Rough figures, taken from calculations and perturbed at random.

The entry for Ta on Hf's site next to Zr on Hf's site in HfO2 (Pca21) (remark: some electrons of Ta_Hf–Zr_Hf(-4) may be the host's own) records the approximate r2SCAN E(3−/4−) - E_VBM as 4.66 eV.
This section concerns the vacancy–N complex (Va_{Al}–N_{O}) in α-aluminum oxide (remark: N_O–v_Al(+2) can rearrange into a lower defect; N_O–v_Al(+1) can rearrange into a lower defect; N_O–v_Al can rearrange into a lower defect), whose E(2+/+) - E_VBM in approximate PBE0 is about 2.48 eV.
We consider the vacancy–B complex (Va_{Si}–B_{Si}) in 4H-silicon carbide (P6₃mc) (remark: B_Si–v_Si(0) can rearrange into a lower defect; B_Si–v_Si can rearrange into a lower defect), for which the approximate HSE06 E(0/−) - E_VBM is 0.49 eV.
Result for a H interstitial (Hᵢ) in 2H-aluminum nitride, approximate r2SCAN level, E(+/−) - E_VBM: 2.57 eV.
Estimated E(+/0) - E_VBM for Ti on Hf's site in monoclinic HfO2 (P21/c) (approximate HSE06): 0.35 eV.
Next is the vacancy–B complex (Va_{As}–B_{Ga}) in zinc-blende gallium arsenide (F4̄3m) (remark: the host may rearrange around B_Ga–v_As(-1); B_Ga–v_As can rearrange into a lower defect), where approximate HSE06 puts the E(+/−) - E_VBM at about 0.99 eV.
Method: approximate r2SCAN; property: E(+/−) - E_VBM; structure: a H interstitial (Hᵢ) in zinc telluride (F4̄3m); value: 0.35 eV.
For the Zr–Ga complex (Zr_{Al}–Ga_{Al}) in α-aluminum oxide, the approximate r2SCAN E(+/−) - E_VBM is 4.99 eV.
Estimated E(5+/3+) - E_VBM for the Li–S complex (Liᵢ–S_{O}) in beta-gallium(III) oxide (remark: S_O–Li_i(+5) may not be converged) (approximate PBE0): about 1.17 eV.
The entry for the Mg–F complex (Mg_{Al}–F_{O}) in rhombohedral LAO records the approximate HSE06 E(+/0) - E_VBM as about 0.04 eV.
The predicted E(2+/+) - E_VBM for the vacancy–Sc complex (Va_{N}–Sc_{Ga}) in wurtzite gallium nitride (P6₃mc), using approximate HSE06, is about -0.06 eV.
Here the E(+/0) - E_VBM for the P–Al complex (P_{Si}–Al_{Si}) in zircon-type ZrSiO₄ is given by approximate HSE06 as about -0.1 eV.
With the approximate r2SCAN functional, the E(2−/4−) - E_VBM for the H–vacancy complex (Hᵢ–Va_{Al}) in sapphire (aluminum oxide) (remark: the host may rearrange around v_Al–H_i(-4); v_Al–H_i(-4) may not be converged) works out to 6.2 eV.
